# Output of a DFT surrogate for known or invented materials (not simulated directly)

Calculations on a Rb4Sr2Ge9S4O14(10-1) slab (space group C2/c, No. 15) with ML-r2SCAN meta-GGA yield an ionization potential (IP) of 4.38 eV.

Calculations on a RbBiTe2(10-14) slab (space group R-3m, No. 166) with ML-r2SCAN+rVV10 yield an ionization potential (IP) of 4.72 eV.

With ML-r2SCAN meta-GGA, we obtain for a KAg2SbS3(100) slab (space group P-1, No. 2) an ionization potential (IP) of 4.95 eV.

With ML-r2SCAN meta-GGA, we obtain for the (0001) surface of Zn4Sn4Pd3O17 (space group R32) an ionization potential (IP) of 6.10 eV.

With ML-r2SCAN+rVV10, we obtain for a Si2H6Se(001) slab (space group P43212, No. 96) an ionization potential (IP) of 6.44 eV.

With ML-r2SCAN+rVV10, we obtain for a ZrSiI4Cl(001) slab (space group P21, No. 4) an ionization potential (IP) of 5.18 eV.

Calculations on a Cs3RbIn4F24(21-34) slab (space group R-3, No. 148) with ML-r2SCAN meta-GGA yield an ionization potential (IP) of 8.94 eV.

Calculations on a Zn3Ti2O7(100) slab (space group Cmc21, No. 36) with ML-r2SCAN meta-GGA yield an ionization potential (IP) of 6.42 eV.

With ML-r2SCAN meta-GGA, we obtain for a BaSr7Ga4V4O24(11-20) slab (space group P3m1, No. 156) an ionization potential (IP) of 6.36 eV.

Calculations on a Li2Sc2Al10PbS20(110) slab (space group P-1, No. 2) with ML-r2SCAN meta-GGA yield an ionization potential (IP) of 6.14 eV.

With ML-r2SCAN meta-GGA, we obtain for a Tm4SiPb3S4O10(20-1) slab (space group C2/m, No. 12) (remark: 4f levels left out) an ionization potential (IP) of 5.45 eV.

With ML-r2SCAN+rVV10, we obtain for a C2H6ClNO4S2(11-3) slab (space group P21/c, No. 14) an ionization potential (IP) of 7.04 eV.

Calculations on the (0001) surface of Sr3SnTe4 (space group R-3m) with ML-r2SCAN meta-GGA yield an ionization potential (IP) of 5.18 eV.

With ML-r2SCAN meta-GGA, we obtain for a GaOF(100) slab (space group Pnma, No. 62) an ionization potential (IP) of 8.37 eV.

Calculations on an AgMg2InS4(102) slab (space group I-42m, No. 121) with ML-r2SCAN meta-GGA yield an ionization potential (IP) of 5.97 eV.

With ML-r2SCAN meta-GGA, we obtain for a CdSc2TeSe3(111) slab (space group Cmcm, No. 63) an ionization potential (IP) of 5.51 eV.

With ML-r2SCAN meta-GGA, we obtain for a C7H10ClN3O3S(03-1) slab (space group P-1, No. 2) an ionization potential (IP) of 5.96 eV.

With ML-r2SCAN+rVV10, we obtain for an InSbSe3(001) slab (space group Pnma, No. 62) an ionization potential (IP) of 5.84 eV.

With ML-r2SCAN meta-GGA, we obtain for a Si2O5(100) slab (space group Pnma, No. 62) an ionization potential (IP) of 8.49 eV.

With ML-r2SCAN meta-GGA, we obtain for the (011) surface of CaPb3Zr4O12 (space group P1) an ionization potential (IP) of 5.59 eV.

Calculations on an AlC3N5(2-1-12) slab (space group P-31m, No. 162) with ML-r2SCAN meta-GGA yield an ionization potential (IP) of 6.47 eV.

With ML-r2SCAN+rVV10, we obtain for the (20-3) surface of La2O2(SO4) (space group C2) an ionization potential (IP) of 6.33 eV.

Calculations on a ZnAuF6(11-1) slab (space group P21/c, No. 14) with ML-r2SCAN meta-GGA yield an ionization potential (IP) of 8.80 eV.

With ML-r2SCAN+U, we obtain for the (41-50) surface of LaMoO3 (space group R-3c) an ionization potential (IP) of 4.02 eV.

Calculations on an AgPH2Se4(10-1) slab (space group P1, No. 1) with ML-r2SCAN meta-GGA yield an ionization potential (IP) of 5.65 eV.

Calculations on a Mg4CdO5(10-1) slab (space group C2/m, No. 12) with ML-r2SCAN+rVV10 yield an ionization potential (IP) of 5.09 eV.

Calculations on a VO2F(100) slab (space group P21/c, No. 14) with ML-r2SCAN+rVV10 yield an ionization potential (IP) of 9.07 eV.

With ML-r2SCAN meta-GGA, we obtain for a K2Se(001) slab (space group Pnma, No. 62) an ionization potential (IP) of 3.09 eV.

Calculations on a Rb2NpO2Cl4(010) slab (space group C2/m, No. 12) with ML-r2SCAN+rVV10 yield an ionization potential (IP) of 6.38 eV.

With ML-r2SCAN+rVV10, we obtain for a SrV2O6(211) slab (space group I-42d, No. 122) an ionization potential (IP) of 7.50 eV.

Calculations on the (010) surface of Te6S3O20 (space group Pmn21) with ML-r2SCAN meta-GGA yield an ionization potential (IP) of 8.27 eV.

Calculations on a CsSbTe2(10-14) slab (space group R-3m, No. 166) with ML-r2SCAN meta-GGA yield an ionization potential (IP) of 4.18 eV.